Task: estimate the ML-DFT-r2SCAN result for Ba2ThO4 (Pbca).
Answer: shear modulus G 34 GPa

Q: What does ML-DFT-r2SCAN give for the Pb–Ba antisite pair in Ba-Sc-Pb compound BaScPb (P4/nmm, tetragonal) (charge: 0)?
A: The energy cost of swapping two nearby atoms is 3.7 eV.

Q: What does ML-DFT-r2SCAN give for Ni-Sc-Si amorphous alloy (39 at.% Sc and 3 at.% Si, balance Ni, density 2.475 g/cm³) (remark: a learned potential made the glass)?
A: The static relative permittivity is 16.

Task: estimate the ML-DFT-r2SCAN result for the Co-Ag-Pd compound Co2AgPd9 (P4/mmm, tetragonal).
Answer: plasma energy 5.4 eV

Q: What does ML-DFT-PBEsol give for PuAl2B2 (I4/mmm)?
A: The shear modulus G is 96 GPa.

Task: estimate the ML-r2SCAN+rVV10 result for BL PtTeSe (remark: this method failed a lab check).
Answer: work of adhesion 0.39 J/m^2

Q: What does ML-HSE06 with spin–orbit coupling give for the interface of Cd0.625Mg0.375S0.5625Te0.4375 with MgSe0.6875S0.3125 on InP(001) (remark: this method failed a lab check)?
A: The valence-band edge of the first layer above that of the second layer is 1.3 eV.

Task: estimate the ML-r2SCAN+rVV10 result for SrBi2Cu2O4Te2 (I4/mmm).
Answer: plasma energy 2.8 eV

Task: estimate the ML-r2SCAN with HSE06's shift result for amorphous Si57Ir24Hf19 oxide (remark: a learned potential made the glass; this method failed a lab check).
Answer: predicted Eg (Tauc) 4.6 eV

Q: What does ML-r2SCAN with HSE06 band edges give for N incorporated on the Se sublattice (N_Se) in CuAg2PSe4 (I-4, tetragonal) (in the growth that favours it most) (remark: further charges may be stable)?
A: The formation energy ΔEf with the Fermi level at the center of the bandgap is 2.3 eV.

Q: What does ML-DFT-r2SCAN give for a (001)-oriented surface of Cu2WO4 (copper tungsten oxide) (P-1, triclinic) (from the bulk band edges)?
A: The VBM depth below vacuum is 5.5 eV.

Q: What does ML-r2SCAN+rVV10 give for N5O2 (C2/c, monoclinic)?
A: The shear modulus G is 7 GPa.

Q: What does ML-DFT-HSE06 give for NaCa4Cu6F27 (sodium calcium copper fluoride) (P-1, triclinic)?
A: The high-frequency dielectric constant ε∞ is 2.7.

Task: estimate the ML-DFT-r2SCAN result for Sr3Er2Ru12O36 (strontium erbium ruthenium oxide) (R-3m, rhombohedral).
Answer: static k value 31

Task: estimate the ML-DFT-r2SCAN result for UBaSi2O8 (Cmcm, orthorhombic).
Answer: E_form -3.2 eV atom⁻¹

Task: estimate the ML-r2SCAN with HSE06 band edges result for ZrOs on β-Ga2O3(010) (remark: this method failed a lab check).
Answer: Schottky barrier to the conduction band 0.1 eV

Q: What does ML-DFT-r2SCAN give for ZnSr2GeSi2 (Pmm2, orthorhombic)?
A: The ρ(300 K) is 49 micro-ohm cm.

Q: What does ML-r2SCAN+rVV10 give for InS (101)/hexagonal MoS2 (0001) (remark: this method failed a lab check)?
A: The interfacial work of separation is 0.3 J/m^2.

Task: estimate the ML-r2SCAN and r2SCAN+rVV10 result for InBa3Te4Cl (I4/mcm, tetragonal).
Answer: high-frequency dielectric constant ε∞ 6.2

Q: What does ML-DFT-HSE06 give for C17H14O6 (P-1)?
A: The high-frequency dielectric constant ε∞ is 3.0.

Q: What does ML-r2SCAN+rVV10 give for a neutral Se vacancy (V_Se) in Y2TeSe2 (Immm, orthorhombic) (Se-rich)?
A: The formation enthalpy is 4.7 eV.

Task: estimate the ML-DFT-r2SCAN result for RuSb on BeTe(001).
Answer: interface energy 0.8 J/m^2

Q: What does ML-r2SCAN+rVV10 give for LiSr2BiTe (P63/mmc)?
A: The shear modulus G is 25 GPa.

Q: What does ML-DFT-HSE06 give for C8H13Br2NO4 (P21, monoclinic)?
A: The predicted bandgap is 5.3 eV.

Q: What does ML-r2SCAN with HSE06 band edges give for Se incorporated on the F sublattice (Se_F) in hafnium tetrafluoride (P21/c, monoclinic) (remark: further charges may be stable)?
A: The (0/-1) defect level above the top of the valence band is 5.3 eV.

Task: estimate the ML-r2SCAN with hybrid band edges result for amorphous Sc0.8Nb0.2O1.24N0.31 on top of Si3Ge (remark: a learned potential made the glass; this method failed a lab check).
Answer: conduction band discontinuity (barrier for electrons) 1.0 eV

Task: estimate the ML-DFT-r2SCAN result for a (10-1)-oriented surface of Mg-In-Ga compound MgIn2Ga (P1, triclinic).
Answer: work function φ 3.9 eV

Task: estimate the ML-r2SCAN+rVV10 result for phosphorene monolayer contacted by Pt (100).
Answer: energy per unit area to separate the interface into unrelaxed slabs 3.6 J/m^2

Task: estimate the ML-HSE06, on the structure from r2SCAN+U result for Na2Sc2Pb3O10 (Amm2).
Answer: high-frequency dielectric constant ε∞ 4.1

Q: What does ML-r2SCAN+rVV10 with HSE06 band edges give for the Sr (111)–KCl (110) interface?
A: The Schottky barrier to the conduction band is 1.0 eV.

Task: estimate the ML-r2SCAN with HSE06 band edges result for ZnO (000-1) with an YIr overlayer (remark: this method failed a lab check).
Answer: Schottky barrier to the conduction band 0.0 eV

Q: What does ML-r2SCAN+rVV10 give for bilayer Nb3SiTe6 (remark: this method failed a lab check)?
A: The work of adhesion is 0.36 J/m^2.